Estimates, from a fitted model

Columns: ML-estimated hardness [GPa]; ML-estimated formation enthalpy [eV/atom]; ML-estimated shear modulus [GPa]; ML-estimated CTE [10⁻⁶ K⁻¹]
As2 Ge1 K2 S6 (space group P-3) | 0.74 -0.68 11.1 27.6
Ba6 O24 Pr4 Ru3 Ti3 | 8.0 -3.03 64 10.3
TaNbCoMoW | 9.0 -0.13 95 6.7
Al1 Cr1 Fe1 Ni1 Si1 | 8.0 -0.40 88 10.7
Fe2 Nb1 Si4 (space group Immm) | 11.0 -0.45 126 9.5
Sr6Tb3Nb3BeO19 | 8.1 -3.38 75 8.9
B4 Zr3 | 21.6 -0.95 170 6.5
C2 Lu2 O7 | 5.4 -2.72 52 8.1